KSn$_2$Br$_5$(101) surface (I4/mcm, tetragonal), from the bulk band edges by ML-r2SCAN+rVV10 → valence band maximum below the vacuum level 6.35 eV